Output of a DFT surrogate (not first-principles results).

Calculations on Rb3KOs2O8 in P21 with ML-DFT-r2SCAN yield an ε_∞ (r2SCAN) of 2.95.
With an ML model of a learned potential, we obtain for amorphous Sb38Ge9S53 a density ρ of 4.03 g/cm3.
With ML-DD-RSH-CAM, we obtain for a Br dopant on a Te site (BrTe) in MgTe (magnesium telluride) in #186 (remark: further charges may be stable) an E(+/0) - E_VBM of 3.69 eV.
Calculations on Mg diffusion via vacancies in MgO (magnesia) (ion charge: 2, path: the easiest) with ML-HSE06 on a learned potential's paths yield a migration energy of 2.05 eV.
With ML-DFT-HSE06, we obtain for the (11-23) face of cadmium zirconium oxide Cd2Zr7O16 in #148 (from the bulk band edges) an IP of 7.59 eV.
With ML-r²SCAN and r²SCAN+rVV10, we obtain for OsH12C8O6 in #2 a low-frequency dielectric constant of 4.09.
With ML-DFT-r2SCAN, we obtain for the (001) face of sodium technetium oxide Na2Tc4O9 in #15 an IP of 3.89 eV.
Calculations on the Sr3W–a-ZrO2 interface with ML-DFT-r2SCAN (remark: a learned potential made the glass; this method failed a lab check) yield a metal gate effective work function of 3.55 eV.
With ML-DFT-r2SCAN, we obtain for the La-Cu-In compound LaCu3In4 in #123 an estimated band-gap energy of 0.00 eV.
Calculations on R-3m Bi4Te3(10-14) on F-43m BeS(111)B with ML-r²SCAN+rVV10 with HSE06 band edges yield a valence band offset (Bi4Te3 relative to BeS) of 1.75 eV.
With ML-DFT-HSE06, we obtain for the (110) face of HgZn5Si6As12 in #82 (from the bulk band edges) an IP of 5.37 eV.
Calculations on the ZnO(0001)–HfGa2 interface with ML-r²SCAN with HSE06 band edges (remark: this method failed a lab check) yield an n-type barrier height of -0.97 eV.
Calculations on PtSe2 monolayer in contact with RhTe2 with ML-r²SCAN+rVV10 yield a work of separation without relaxation of 0.38 J/m^2.
With ML-DFT-HSE06, we obtain for Tl3IClF in P21/m an estimated band-gap energy of 3.01 eV.
With ML-DFT-r2SCAN, we obtain for the AlGaN2(0001)–Zn interface an interfacial energy of 1.08 J/m^2.
Calculations on NaCl-type hafnium monoxide with ML-PBEsol+SOC yield a bulk resistivity at room temperature of 27.7 uOhm cm.
Calculations on the (21-31) face of Th-Ru-Ni compound ThRu3Ni2 in #191 with ML-DFT-r2SCAN yield a work function φ of 4.12 eV.
With ML-DFT-r2SCAN, we obtain for amorphous B81Sb19 oxide (remark: a learned potential made the glass) a static dielectric constant ε_0 of 5.27.
Calculations on the monoclinic NiPS3(001)/tetragonal Ba2ZrO4(001) heterojunction with ML-r²SCAN+rVV10 with HSE06 band edges yield a valence band offset (NiPS3 relative to Ba2ZrO4) of -1.18 eV.
Calculations on Hf2N (dihafnium nitride) in #141 with ML-DFT-r2SCAN yield an average linear thermal expansivity at room temperature of 5.3 ppm/K.
Calculations on the GaAsP (37.5% P)/MgSe heterojunction, coherently strained to (001)-oriented In0.75Al0.25As with ML-HSE06+SOC (remark: this method failed a lab check) yield a valence band offset (GaAs0.625P0.375 relative to MgSe) of 1.88 eV.
With ML-DFT-r2SCAN, we obtain for Y2B2O in #166 an estimated band-gap energy of 0.00 eV.
With an ML model of a dielectric-dependent hybrid+SOC, we obtain for the Sr0.5Pb0.5TiO3/LaAl0.75Lu0.25O3 heterojunction, coherently strained to (001)-oriented CaZr0.75Ti0.25O3 (remark: this method failed a lab check) a valence band offset (Sr0.5Pb0.5TiO3 relative to LaAl0.75Lu0.25O3) of 0.83 eV.
Calculations on glassy Ge0.12As0.38Te0.2Se0.3 with an ML model of a learned potential yield a density ρ of 4.60 g/cm3.
With ML-r²SCAN+rVV10, we obtain for Fe(110) on ZnGa2O4(001) (spinel structure) (remark: this method failed a lab check) an interface separation energy of 1.63 J/m^2.
With ML-r²SCAN+rVV10, we obtain for the magnesium zinc technetium telluride Mg12Zn3TcTe16 in #217 a shear modulus of 13.6 GPa.
Calculations on the Tm-Mg-Ir compound Tm3MgIr4 in #166 with ML-DFT-r2SCAN yield a Drude plasma frequency of 5.84 eV.
Calculations on Na2Mn5Ge5O16 in #1 with ML-r²SCAN+U yield a shear modulus of 34.1 GPa.
Calculations on Al4GaGe3Ir5Pd6 in #123 with ML-DFT-r2SCAN yield a Drude plasma frequency of 3.82 eV.
With ML-DFT-r2SCAN, we obtain for Y3CuPt2Tm2Sn in #149 a bulk modulus of 83 GPa.
Calculations on the (110) face of Y-Rh-Bi compound Y2Rh3Bi2 in #199 with ML-RPBE yield a DFT-RPBE CO adsorption energy of -1.82 eV.
Calculations on K6MnMo2RhO13 in #17 with ML-DFT-r2SCAN yield a m_h* of 18.6 m_e.